amorphous La58Ga22Nb20 oxide; ML-r²SCAN+rVV10 (remark: a learned potential made the glass); elastic modulus: 83 GPa
a-Al₀.₄₉B₀.₂₆Ti₀.₁₆Hf₀.₀₉O₁.₆₂₅; ML-r²SCAN+rVV10 (remark: a learned potential made the glass); elastic modulus: 121 GPa
a-Ta₀.₈₅Sr₀.₁₅O₂.₂₇₅; ML-r²SCAN+rVV10 (remark: a learned potential made the glass); elastic modulus: 84 GPa
a-SiCaZrOxNy (Si:Ca:Zr = 83:13:4, O:N = 21:79); ML-r²SCAN+rVV10 (remark: a learned potential made the glass); elastic modulus: 184 GPa
amorphous La39Al38Zr23 oxide; ML-r²SCAN+rVV10 (remark: a learned potential made the glass); elastic modulus: 104 GPa
a-Al₈As₁₄S₆₈Si₁₀; ML-r²SCAN+rVV10 (remark: a learned potential made the glass); elastic modulus: 15.1 GPa
a-Zn₀.₅₇In₀.₂₆Al₀.₁₇O₁.₂₁₅; ML-r²SCAN+rVV10 (remark: a learned potential made the glass); elastic modulus: 101 GPa
a-Y₀.₅₂Mg₀.₄₈O₁.₂₆; ML-r²SCAN+rVV10 (remark: a learned potential made the glass); elastic modulus: 115 GPa
a-Si–H (78 at.% Si and 22 at.% H, density 2.191 g/cm³); ML-r²SCAN+rVV10 (remark: a learned potential made the glass); elastic modulus: 93 GPa
a-S₁₉Sb₂₄Se₅₇; ML-r²SCAN+rVV10 (remark: a learned potential made the glass); elastic modulus: 17.1 GPa
a-Si₀.₆₉Ti₀.₃₁O₂; ML-r²SCAN+rVV10 (remark: a learned potential made the glass); elastic modulus: 64 GPa
a-Al₀.₇₃Zr₀.₁₄Ta₀.₁₃O₁.₇; ML-r²SCAN+rVV10 (remark: a learned potential made the glass); elastic modulus: 147 GPa
a-SiZrOxNy (Si:Zr = 87:13, O:N = 50:50); ML-r²SCAN+rVV10 (remark: a learned potential made the glass); elastic modulus: 153 GPa
amorphous Ti-Ba-O (cation ratio Ti:Ba = 88:12); ML-r²SCAN+rVV10 (remark: a learned potential made the glass); elastic modulus: 106 GPa
amorphous Sn78Ga22 oxide; ML-r²SCAN+rVV10 (remark: a learned potential made the glass); elastic modulus: 131 GPa
a-Zn₀.₆₁In₀.₂Al₀.₁₁Si₀.₀₈O₁.₂₃₅; ML-r²SCAN+rVV10 (remark: a learned potential made the glass); elastic modulus: 97 GPa
Al₄₀Sb₂₅Zn₃₅ amorphous alloy; ML-r²SCAN+rVV10 (remark: a learned potential made the glass); elastic modulus: 62 GPa
Ta₇₀Ti₁₅W₁₅ amorphous alloy; ML-DFT-r2SCAN (remark: a learned potential made the glass; the modulus is about 15% above a fully relaxed glass's); elastic modulus: 137 GPa
amorphous Zr62Hf38 oxynitride with 29% N; ML-r²SCAN+rVV10 (remark: a learned potential made the glass); elastic modulus: 153 GPa
a-SiInOxNy (Si:In = 64:36, O:N = 61:39); ML-r²SCAN+rVV10 (remark: a learned potential made the glass); elastic modulus: 123 GPa
a-Zr₀.₆₂Ge₀.₁₈Ti₀.₁Hf₀.₁O₂; ML-r²SCAN+rVV10 (remark: a learned potential made the glass); elastic modulus: 125 GPa
a-Hf₅Si₈₀W₁₀Zr₅; ML-DFT-r2SCAN (remark: a learned potential made the glass; the modulus is about 15% above a fully relaxed glass's); elastic modulus: 123 GPa
amorphous Si85Nb15 oxide; ML-r²SCAN+rVV10 (remark: a learned potential made the glass); elastic modulus: 61 GPa
amorphous Si89Zr11 oxynitride with 48% N; ML-r²SCAN+rVV10 (remark: a learned potential made the glass); elastic modulus: 151 GPa